Crystal; Symmetry; Method; Result
YFeBi2O6; Cm; ML-r2SCAN and r2SCAN+rVV10; high-frequency dielectric constant ε∞ 5.5
HgBe2Se3; C2221; ML-DFT (r2SCAN); r2SCAN electronic dielectric constant 7.0
Na2CdOF2; I4/mmm; ML-DFT (r2SCAN); r2SCAN electronic dielectric constant 2.8
lanthanum borate; Pmma; ML-hybrid DFT (HSE06); high-frequency dielectric constant ε∞ 3.4